NaAlSi2B31N35 (P1) (300 K) was studied in ML-DFT-r2SCAN, where its percentage contribution of tunneling to thermal conductivity equals 2.3.
Within ML-DFT-r2SCAN, CaMg3O4 (Cmmm) (300 K) is found to have a percentage contribution of tunneling to thermal conductivity of 4.2.
Within ML-DFT-r2SCAN, AgHoS2 (C2/c) (300 K) is found to have a percentage contribution of tunneling to thermal conductivity of 19.9.
Within ML-DFT-r2SCAN, ordered Al2.5Ga2.5CoB6O18 (P321) (300 K) is found to have a percentage contribution of tunneling to thermal conductivity of 4.8.
Within ML-DFT-r2SCAN, CaGe6N8 (Imm2) (300 K) is found to have a percentage contribution of tunneling to thermal conductivity of 7.1.
Within ML-DFT-r2SCAN, ZnGeSbP (Cc) (300 K) is found to have a percentage contribution of tunneling to thermal conductivity of 0.4.
Within ML-DFT-r2SCAN, Li4GaRhO6 (C2) (300 K) is found to have a percentage contribution of tunneling to thermal conductivity of 10.2.
Ag2CdSiS4 (Pna21) (at 300 K) was studied in ML-DFT-r2SCAN, where its percentage contribution of tunneling to thermal conductivity equals 28.8.
Within ML-DFT-r2SCAN, BaBOF3 (P21/c) (300 K) is found to have a percentage contribution of tunneling to thermal conductivity of 14.2.
Within ML-DFT-r2SCAN, CuCrGeO4 (Imma) (300 K) is found to have a percentage contribution of tunneling to thermal conductivity of 5.3.
Within ML-r²SCAN+U, KSrTbWO6 (P21/c) (300 K) is found to have a percentage contribution of tunneling to thermal conductivity of 20.1.
CdAl2S4 (I-4) (at 300 K) was studied in ML-r²SCAN+rVV10, where its percentage contribution of tunneling to thermal conductivity equals 1.3.
Within ML-DFT-r2SCAN, Sr2B2O5 (P-1) (300 K) is found to have a percentage contribution of tunneling to thermal conductivity of 13.0.
Within ML-r²SCAN+U, CaU3Fe2Mo2O18 (P21/m) (at 300 K) is found to have a percentage contribution of tunneling to thermal conductivity of 24.7.
Within ML-r²SCAN+rVV10, Al2Te3 (Cc) (300 K) is found to have a percentage contribution of tunneling to thermal conductivity of 1.3.
Cu3TeSe3Br (R3m) (at 300 K) was studied in ML-DFT-r2SCAN, where its percentage contribution of tunneling to thermal conductivity equals 11.5.